Estimates, from a fitted model

# ML-estimated linear thermal expansion coefficient [10⁻⁶/K]; ML-estimated Young's modulus [GPa]
GeInOs₂: 8.7 200
SrMg(SnN₃)₂: 9.6 170
Fe₀.₈Ir₀.₂: 9.0 210
CuTiBr6: 28.2 19
MnTe₃O₈: 10.6 100
Te₀.₇Se₀.₃: 26.1 39
Zn₂C (Fm3̄m): 11.9 220
Ti₅Al₂₄: 15.1 160
La₂Pt₂S₇: 11.9 80
Zr₃Si₀.₂Ge₀.₈C₂: 7.9 280
As₈S₇.₆₁₄Se₀.₄₈₆: 29.5 20
Ba₃Ge₄Te₅Se₂: 15.5 43
Nb₀.₁₁Rh₀.₈₉: 8.5 370
TaAl₂: 9.5 220
CrLiSe2: 18.0 79
B₀.₃₁In₀.₆₉P: 5.9 110
Zr₆Si₅ (Ibam): 8.9 230
Sr₃Cu₅Si₉O₂₆: 6.9 110
Ti3HCN: 8.7 350
CeGeO4: 5.9 170
TmVSe₄: 11.7 53
Rb₃Na(WO₄)₂: 30.0 38
CsTiPO₅: 9.3 130
Pt₀.₆₉Ir₀.₃₁ (Fm3̄m): 7.9 270